Estimates for ideal, clean interfaces

ML-predicted r²SCAN+rVV10 predicts that perovskite gadolinium scandate (001) with a fcc aluminum(100) overlayer (remark: this method failed a lab check: work of separation) has a work of separation of 1.3 J/m².
ML-predicted r²SCAN+rVV10 gives fcc rhodium(111) with a fcc platinum(100) overlayer a work of separation of 4.51 J/m².
ML-predicted r²SCAN+rVV10 predicts that CsCl-type YbIn(100) with a tetragonal tin(100) overlayer has a work of separation of 1.79 J/m².
ML-predicted r²SCAN+rVV10 gives Fm-3m K2Pt(110) on Fm-3m PrN(100) a work of separation of 0.74 J/m².
ML-predicted r²SCAN+rVV10 gives zinc-blende zinc telluride (110) with an orthorhombic vanadium monoboride (010) overlayer (remark: this method failed a lab check: work of separation) a work of separation of 2.22 J/m².
ML-predicted r²SCAN+rVV10 predicts that orthorhombic Sr2SnS4(010) with a X1-La2SiO5(100) overlayer has a work of separation of 0.89 J/m².
ML-predicted r²SCAN+rVV10 predicts that P-62m Pt2Ge(10-10) on Pnnm CaBr2(100) (remark: this method failed a lab check: work of separation) has a work of separation of 0.56 J/m².
ML-predicted r²SCAN+rVV10 gives orthorhombic magnesium tetraboride (001) with an orthorhombic thallium iodide (111) overlayer a work of separation of 0.76 J/m².
ML-predicted r²SCAN+rVV10 gives cubic calcium selenide (100) with a trigonal barium zincate (01-12) overlayer a work of separation of 1.24 J/m².
ML-predicted r²SCAN+rVV10 gives I4/mmm Gd2BiO2(001) on Fd-3m ZnFe2O4(100) (remark: this method failed a lab check: work of separation) a work of separation of 3.38 J/m².
ML-predicted r²SCAN+rVV10 predicts that cubic lithium telluride (111) with a hexagonal LaCu2(10-11) overlayer (remark: this method failed a lab check: work of separation) has a work of separation of 0.8 J/m².
ML-predicted r²SCAN+rVV10 gives Pm-3m NdCd(110) on Pm-3m Ti3AlC(100) a work of separation of 2.34 J/m².
ML-predicted r²SCAN+rVV10 predicts that B2 YAg(100) with a tetragonal iron platinum (101) overlayer has a work of separation of 3.72 J/m².
ML-predicted r²SCAN+rVV10 predicts that hexagonal yttrium diboride (11-20) with a hexagonal cadmium(10-10) overlayer has a work of separation of 1.97 J/m².
ML-predicted r²SCAN+rVV10 gives ilmenite-type calcium stannate (0001) with a L12 NbIr3(100) overlayer (remark: this method failed a lab check: work of separation) a work of separation of 1.18 J/m².
ML-predicted r²SCAN+rVV10 gives Cmcm Nb2B3(010) on Im-3m Nb(110) a work of separation of 4.13 J/m².
ML-predicted r²SCAN+rVV10 gives orthorhombic CsS(101) with a CrB-type nickel monoboride (111) overlayer (remark: this method failed a lab check: work of separation) a work of separation of 0.44 J/m².
ML-predicted r²SCAN+rVV10 predicts that I-42m Ag2BaGeS4(001) on P42/ncm AuBr(001) has a work of separation of 0.24 J/m².
ML-predicted r²SCAN+rVV10 gives C2/m Hf2Te(100) on P2/c LuTaO4(010) (remark: this method failed a lab check: work of separation) a work of separation of 1.28 J/m².
ML-predicted r²SCAN+rVV10 predicts that tantalum nitride (10-10) [P-6m2] with a L10 NbIr(110) overlayer has a work of separation of 3.5 J/m².
ML-predicted r²SCAN+rVV10 predicts that Fm-3m NaF(100) on Pm-3m SrTiO3(100) has a work of separation of 0.72 J/m².
ML-predicted r²SCAN+rVV10 gives P-3m1 Ti2O(0001) on Fm-3m SrCl2(111) (remark: this method failed a lab check: work of separation) a work of separation of 0.81 J/m².
ML-predicted r²SCAN+rVV10 gives tetragonal Zr3Te(110) with a cubic YPt3(110) overlayer a work of separation of 5.86 J/m².
ML-predicted r²SCAN+rVV10 predicts that P63/mcm Nb5N6(0001) on P-3m1 CaI2(0001) (remark: this method failed a lab check: work of separation) has a work of separation of 0.6 J/m².
ML-predicted r²SCAN+rVV10 predicts that rock-salt protactinium nitride (100) with a hexagonal Pt2Ge(10-10) overlayer has a work of separation of 3.43 J/m².
ML-predicted r²SCAN+rVV10 predicts that fcc palladium(111) with a hexagonal AuSn(10-10) overlayer has a work of separation of 2.78 J/m².
ML-predicted r²SCAN+rVV10 gives half-Heusler LiAlGe(110) with an orthorhombic dicobalt silicide (100) overlayer (remark: this method failed a lab check: work of separation) a work of separation of 3 J/m².
ML-predicted r²SCAN+rVV10 gives fcc copper(111) with a hexagonal Ru7B3(10-10) overlayer a work of separation of 3.64 J/m².
ML-predicted r²SCAN+rVV10 gives bcc tantalum(100) with a cubic vanadium nitride (100) overlayer a work of separation of 3.87 J/m².
ML-predicted r²SCAN+rVV10 predicts that zircon-type terbium vanadate (110) with a NaCl-type ThGe(100) overlayer (remark: this method failed a lab check: work of separation) has a work of separation of 1.27 J/m².
ML-predicted r²SCAN+rVV10 predicts that Fm-3m TaN(100) on Fm-3m YPo(100) has a work of separation of 1.39 J/m².
ML-predicted r²SCAN+rVV10 gives cubic xenon(111) with a silicon carbide (110) [F-43m] overlayer a work of separation of 0.25 J/m².